Estimates for ideal, clean interfaces

estimated r2SCAN+rVV10 predicts that Ta2Si(101) deposited on CsICl2(01-12) (remark: this method failed a lab check: work of separation) has an interfacial work of separation of 2.1 J m⁻².

estimated r2SCAN+rVV10 gives Y5Ge3(0001) deposited on Sb(0001) an interfacial work of separation of 1.6 J m⁻².

estimated r2SCAN+rVV10 predicts that Ta2C(01-11) deposited on LaRh2(100) has an interfacial work of separation of 4 J m⁻².

estimated r2SCAN+rVV10 predicts that Mo5Ge3(100) deposited on Fe(100) has an interfacial work of separation of 3.4 J m⁻².

estimated r2SCAN+rVV10 gives HfW2(100) deposited on PdSi(011) an interfacial work of separation of 4.4 J m⁻².

estimated r2SCAN+rVV10 predicts that RbTmO2(10-14) deposited on TlF(001) has an interfacial work of separation of 0.6 J m⁻².

estimated r2SCAN+rVV10 gives Al(100) deposited on LaOF(001) (remark: this method failed a lab check: work of separation) an interfacial work of separation of 0.9 J m⁻².

estimated r2SCAN+rVV10 predicts that Fe(110)/Sr-terminated orthorhombic perovskite-structured SrSnO3(010) (remark: this method failed a lab check: a work of adhesion's change between two substrates) has an interfacial work of separation of 1.3 J m⁻².

estimated r2SCAN+rVV10 predicts that ThN(100) deposited on SnO2(100) (remark: this method failed a lab check: work of separation) has an interfacial work of separation of 3.8 J m⁻².

estimated r2SCAN+rVV10 gives ScNbO4(010) deposited on t-HfO2(001) an interfacial work of separation of 2.7 J m⁻².

estimated r2SCAN+rVV10 predicts that Pnma NiGe(101) on Fd-3m C(110) (remark: this method failed a lab check: work of separation) has an interfacial work of separation of 3.8 J m⁻².

estimated r2SCAN+rVV10 predicts that Pm-3m TiRu(100) on Fm-3m Rb2PtCl6(100) (remark: this method failed a lab check: work of separation) has an interfacial work of separation of 1 J m⁻².

estimated r2SCAN+rVV10 predicts that TmIn3(111) deposited on Au(111) has an interfacial work of separation of 2.2 J m⁻².

estimated r2SCAN+rVV10 predicts that tetragonal YSi2(103) deposited on Rh(110) has an interfacial work of separation of 4.8 J m⁻².

estimated r2SCAN+rVV10 gives CoSn2(100) deposited on CaAg(010) an interfacial work of separation of 1.9 J m⁻².

estimated r2SCAN+rVV10 predicts that YScO3(110) deposited on trigonal GeO2(10-10) has an interfacial work of separation of 2.3 J m⁻².